ML estimates for known or invented materials (not simulated directly).

NaNb2O6(110) surface (space group P42/mnm); ML-r²SCAN; tensile surface stress τ averaged over in-plane directions: 0.6 N/m
cobalt(II) metavanadate (CoV2O6) (space group C2/m), (001) facet; ML-r²SCAN+U; tensile surface stress τ averaged over in-plane directions: 1.5 N/m
Sn2VAl(110) surface (space group Fm-3m); ML-r²SCAN; tensile surface stress τ averaged over in-plane directions: 1.4 N/m
chromium tetraphosphide (CrP4) (space group Cc), (22-1) facet; ML-r²SCAN; tensile surface stress τ averaged over in-plane directions: 0.7 N/m
Ag3F4(0001) surface (space group P63/m); ML-r²SCAN; tensile surface stress τ averaged over in-plane directions: 0.5 N/m
LuYO4 (space group C2/c), (010) surface; ML-r²SCAN; tensile surface stress τ averaged over in-plane directions: 0.5 N/m
Tc3As2P3W2(100) surface (space group Pmm2); ML-r²SCAN; tensile surface stress τ averaged over in-plane directions: 2.2 N/m
TlCO3(011) surface (space group Pnma); ML-r²SCAN; tensile surface stress τ averaged over in-plane directions: 0.2 N/m